## crystalline Zr$_{3}$Ta on HfO$_{2}$
ML-r2SCAN results
remark: a learned potential made the glass
unrelaxed interfacial separation energy per unit area: 3.9 J/m²

## CsGdS$_{2}$ (#166)
ML-r2SCAN+rVV10 results
conduction-band effective mass: 0.5 m0

## largely disordered PtNb on ZrO$_{2}$
ML-r2SCAN results
remark: a learned potential made the glass; this method failed a lab check
effective work function: 4.0 eV

## cubic NbN(100)/half-Heusler ZrCoBi(100)
ML-r2SCAN+rVV10 results
remark: this method failed a lab check
work of interfacial separation: 2.2 J/m²